Rough figures, taken from calculations and perturbed at random

approximate HSE06 gives the Zr_Hf-V_Hf pair in HfO2 (space group Pca21) (remark: Zr_Hf–v_Hf(0) has rearranged away from the named sites; the host may rearrange around Zr_Hf–v_Hf(0); Zr_Hf–v_Hf can rearrange into a lower defect; v_Hf(0) can rearrange into a lower defect; the host may rearrange around v_Hf(0); v_Hf can rearrange into a lower defect) a binding energy (attraction positive) for Zr_Hf(0) + v_Hf(0) → Zr_Hf–v_Hf(0) of -0.01 eV.

approximate HSE06 gives the nearest-neighbour pair of one Te atom in place of a host Si atom and an interstitial N atom in Si-I an equilibrium binding energy at mid-gap of 1.48 eV.

approximate HSE06 gives the Si_Al substitutional defect next to one La atom in place of a host Al atom in α-Al2O3 an association energy for La_Al(+2) + Si_Al(+1) → La_Al–Si_Al(+3) of -0.11 eV.

approximate HSE06 predicts that interstitial O next to interstitial O in beta-Ga2O3 (space group C2/m) (remark: O_i–O_i(-4) may not be converged) has a binding energy with the Fermi level at the conduction band's bottom of -0.17 eV.

approximate HSE06 gives a V_Ga vacancy beside In at a Ga site in wurtzite GaN (space group P63mc) (remark: In_Ga–v_Ga can rearrange into a lower defect) a binding energy (positive if they attract) (In_Ga(0) + v_Ga(-1) → In_Ga–v_Ga(-1)) of -0.09 eV.